Q: What does ML-r2SCAN+rVV10 give for the (001) surface of Ga3Se2S (Cmcm)?
A: The ionization energy is 5.87 eV.

Q: What does ML-r2SCAN, from the Fermi surface give for tetragonal Sc₃Ti₄Ir₂ (I4/mcm)?
A: The mean plasma frequency is 1.77 eV.